# ML estimates for real and hypothetical materials (not simulated directly)

[ML-r²SCAN] Fe3Ni3Sn2C [C222]: ρλ figure of merit along the worst transport axis = 38 ×10⁻¹⁶ Ω m²
[ML-r²SCAN] HfGd2As2 [P4/mbm]: ρλ figure of merit along the worst transport axis = 40 ×10⁻¹⁶ Ω m²
[ML-r²SCAN] Ti2Te3 [P63/m]: ρλ figure of merit along the worst transport axis = 129 ×10⁻¹⁶ Ω m²
[ML-r²SCAN] BaLi2Mn2Ge2 [P-4m2]: ρλ figure of merit along the worst transport axis = 322 ×10⁻¹⁶ Ω m²
[ML-r²SCAN] Y3Mg3AuSc2 [P-62m]: ρλ figure of merit along the worst transport axis = 35 ×10⁻¹⁶ Ω m²
[ML-r²SCAN] CaGa2 [Imma]: ρλ figure of merit along the worst transport axis = 35 ×10⁻¹⁶ Ω m²
[ML-r²SCAN] La3Y2Hf5N10 [C2/m]: ρλ figure of merit along the worst transport axis = 18 ×10⁻¹⁶ Ω m²
[ML-r²SCAN] MgPtRuAg2 [I4/mmm]: ρλ figure of merit along the worst transport axis = 25 ×10⁻¹⁶ Ω m²
[ML-r²SCAN] Sr12Ca9La3Ag10Ir6 [Amm2]: ρλ figure of merit along the worst transport axis = 52 ×10⁻¹⁶ Ω m²
[ML-r²SCAN] Ba3In2Ga2 [Cm]: ρλ figure of merit along the worst transport axis = 104 ×10⁻¹⁶ Ω m²
[ML-r²SCAN] YMg2TaAl2In2Pd8 [P-4m2]: ρλ figure of merit along the worst transport axis = 19 ×10⁻¹⁶ Ω m²
[ML-r²SCAN] ZrTi2Nb3 [P4/mmm]: ρλ figure of merit along the worst transport axis = 14 ×10⁻¹⁶ Ω m²
[ML-r²SCAN] Co2Ni3Pd [R-3m]: ρλ figure of merit along the worst transport axis = 9 ×10⁻¹⁶ Ω m²
[ML-r²SCAN] LaGa2NiPd3Pt9 [I4/mmm]: ρλ figure of merit along the worst transport axis = 26 ×10⁻¹⁶ Ω m²
[ML-r²SCAN] La2Sr2Au3 [Cmcm]: ρλ figure of merit along the worst transport axis = 36 ×10⁻¹⁶ Ω m²
[ML-r²SCAN] Ca2NiRh5W4 [Cmcm]: ρλ figure of merit along the worst transport axis = 35 ×10⁻¹⁶ Ω m²